ScW (space group Fd-3m) was studied in ML-DFT (r2SCAN), where its interband contribution to ε_2 at 2 eV equals 21.7. AcAs (space group Fm-3m) was studied in ML-DFT (r2SCAN), where its ρ_0λ product equals 665 ×10⁻¹⁶ Ω m². TlAgTe(100) [Pnma]/SiO₂(110) [P4₂/mnm], fit 2 was studied in ML-r2SCAN+rVV10 with HSE06 band edges, where its CBO (TlAgTe − SiO₂) equals -1.74 eV. Within ML-DFT (r2SCAN), CoSe2 (space group Pbcn) is found to have an interband contribution to ε_2 at 3 eV of 15.6. C18H12F4I2N2 (space group P-1) was studied in ML-r2SCAN+rVV10 shifted to the HSE06 gap, where its optical absorption edge at 10 μm⁻¹ (direct transitions only) equals 4.39 eV. Within ML-hybrid DFT (HSE06), a vanadium-on-antimony substitution in DyPtSb (space group F-43m) (remark: further charges may be stable; 4f levels left out) is found to have a (0/1-) charge transition level below the CBM of 0.64 eV. V₃Tc₂Pb₃S₁₂ (space group P1) was studied in ML-DFT (r2SCAN), where its estimated smallest valence-to-conduction band separation at the same k-point equals 0.46 eV. CrPO₃ (space group P2₁/c) was studied in ML-r2SCAN shifted to the HSE06 gap, where its refractive index at 589 nm equals 1.84. Ga2Cr3O12 (space group Pbcn) was studied in ML-r2SCAN+U shifted to the HSE06 gap, where its long-wavelength refractive index equals 2.05. Within ML-DFT (r2SCAN), CaAl₉Ga₃ (space group C2/m) is found to have a reflectivity for light of wavelength 650 nm of 83.4 %. Within ML-DFT (r2SCAN), MnTa₄Se₈ (space group P6₃/mmc) is found to have a vib. free energy (1000 K) of -398 meV per atom. NbNi₂Pd₃ (space group Cmmm) was studied in ML-DFT (r2SCAN), where its magnitude of the spin polarization at the Fermi level equals 13.6 %. Within ML-DFT (r2SCAN), BAsO₄ (space group I-4) is found to have a characteristic Debye temperature Θ of 545 K. Within ML-DFT (r2SCAN), La3MgSc24Pt4 (space group P4/mmm) is found to have an average volume per atom of 24.3 Å³/atom. Within ML-DFT (r2SCAN), Mn₄NbCo₅ (space group P4/mmm) is found to have a magnitude of the spin polarization at the Fermi level of 68.9 %. ScSe (space group Pnma) was studied in ML-DFT (r2SCAN), where its elastic modulus c44 equals 49.1 GPa.